Surrogate-model predictions

Task: estimate the ML-HSE06 hybrid DFT result for a vacancy of Ge next to interstitial Cl in diamond-cubic Ge (space group Fd-3m) (remark: shallow levels aren't counted).
Answer: (0/-1) charge transition level below the CBM 0.55 eV

Task: estimate the ML-predicted HSE06 hybrid DFT result for a Te_O-Sr_Hf pair in monoclinic HfO2 (space group P21/c, #14) (remark: shallow levels aren't counted).
Answer: (+2/0) charge transition level below the CBM 3.81 eV